Surrogate-model predictions

alpha-alumina [R-3c], lithium replacing aluminum paired with titanium replacing aluminum by ML-estimated HSE06 -> binding energy Eb (positive if bound) for (Li_Al–Ti_Al) (q = 0) formed from Li_Al (q = -1) + Ti_Al (q = +1) 0.87 eV
BN [F-43m], Cl on N's site next to Cl on N's site by ML-estimated HSE06 (remark: shallow levels aren't counted) -> charge-state transition level (2+/4+) referenced to the VBM 3.54 eV
sphalerite (zinc sulfide), rhenium replacing zinc paired with interstitial chromium by ML-HSE06 -> binding energy Eb (positive if bound) for EF at the CBM 0.8 eV
4H-silicon carbide, migration of the Co_C–Vac_C pair, singly positive by surrogate HSE06 -> migration barrier 4.63 eV
wurtzite ZnO [P63mc], Mo on Zn's site next to O on Zn's site by ML-HSE06 -> binding energy Eb (positive if bound) for (Mo_Zn–O_Zn) (q = 0) formed from Mo_Zn (q = +1) + O_Zn (q = -1) 2.26 eV
monoclinic zirconia, boron replacing zirconium paired with calcium replacing zirconium by surrogate HSE06 -> binding energy Eb (positive if bound) for (B_Zr–Ca_Zr) (q = 0) formed from B_Zr (q = 0) + Ca_Zr (q = 0) 1.45 eV
α-tin monoxide, sodium replacing tin paired with phosphorus replacing oxygen by ML-estimated HSE06 (remark: shallow levels aren't counted) -> charge-state transition level (-/0) under the CBM 0.21 eV
2H-tungsten disulfide, barium replacing tungsten paired with tin replacing tungsten by surrogate HSE06 (remark: shallow levels aren't counted) -> charge-state transition level (2-/-) referenced to the VBM 0.65 eV
Ge (germanium), substitutional tellurium paired with a single vacancy by ML-predicted HSE06 (remark: shallow levels aren't counted) -> charge-state transition level (0/+) referenced to the VBM 0.02 eV
MgO (magnesium oxide), migration of the Re_Mg–Vac_Mg pair, singly positive by estimated r2SCAN -> migration barrier 3.53 eV
GaN (gallium nitride), calcium replacing gallium paired with phosphorus replacing gallium by surrogate HSE06 -> binding energy Eb (positive if bound) for (Ca_Ga–P_Ga) (q = +1) formed from Ca_Ga (q = -1) + P_Ga (q = +2) 1.31 eV
LiTaO3 [R3c], Br migration by the interstitial mechanism, rhombohedral, charge +1 by ML-predicted r2SCAN -> migration barrier 1 eV
alpha-quartz SiO2 [P3221], Cu on Si's site next to interstitial H by ML-estimated HSE06 -> binding energy Eb (positive if bound) for (Cu_Si–H_i) (q = -2) formed from Cu_Si (q = -3) + H_i (q = +1) 4.32 eV
hexagonal lanthanum oxide, titanium replacing lanthanum paired with yttrium replacing lanthanum by ML-HSE06 -> binding energy Eb (positive if bound) for (Ti_La–Y_La) (q = +1) formed from Ti_La (q = +1) + Y_La (q = 0) 0.2 eV
bulk 2H-tungsten diselenide, vanadium interstitial migration, net charge 0 by surrogate HSE06 -> migration barrier 1.39 eV
cubic boron arsenide, arsenic-on-boron antisite defect paired with zirconium replacing boron by surrogate HSE06 (remark: shallow levels aren't counted) -> charge-state transition level (+/2+) under the CBM 1.05 eV